Estimates, from a fitted model

# ML-estimated band gap E_g [electron volts]; ML-estimated average volume per atom [Å³/atom]
InMo4S8 is 0.60, 18.40
BaTeSe3 is 1.4, 31.1
CaNaSb is 1.4, 29.2
Mg0.9Sr0.1O is 7.0, 10.19
Cs2ZnSe2 is 3.5, 36.2
(AsH4)2GeF6 is 5.8, 11.21
Cs2WO1.35Cl4.65 is 1.3, 28.7
Ce5As2S9Cl3 is 2.3, 24.3
K0.97Tl0.03I is 5.5, 44.2
Sn2Bi1.9Ga0.1Te5 is 0.30, 32.4
K2Mn2Si2O7 is 4.5, 14.59
Ba0.98Sr0.02Cu2GeS4 is 2.5, 21.7
EuS4GaIn is 2.4, 24.2
MgTm2Te4 is 1.6, 32.9
Sn0.2Ge0.8Se is 1.0, 24.1
CdLa2Te4 is 1.2, 34.4